Machine-learning estimates, not calculations

1. baddeleyite-type HfO2, P at a site normally held by O adjacent to Ca on the Hf sublattice: ML-estimated HSE06 energy released by the reaction Ca_Hf(-2) + P_O(+3) → Ca_Hf–P_O(+1) 2.23 eV
2. Pt, S on Pt moving with a neighbouring V_Pt, fcc: ML-estimated r2SCAN migration barrier 0.71 eV